These calculated values have been blurred a little, so none is exact.

The migration barrier (in all three dimensions) that approximate r2SCAN meta-GGA assigns to vacancy-assisted diffusion of substitutional zirconium on boron sites in zinc-blende BN (charge state -2) is 5.0 eV.
When vacancy-assisted diffusion of substitutional niobium on ruthenium sites in Ru is treated with approximate r2SCAN meta-GGA, the solute-vacancy binding energy (positive if they attract) is 0.20 eV.
The short answer is that the approximate r2SCAN meta-GGA top of the highest hop in which the guest moves for vacancy-assisted diffusion of substitutional tantalum on zirconium sites in monoclinic ZrO₂ (charge state -3) is about 2.40 eV.
Estimated migration barrier (in all three dimensions) for vacancy-assisted diffusion of substitutional aluminum on gallium sites in GaAs (charge state -3) (approximate r2SCAN meta-GGA): 2.07 eV.
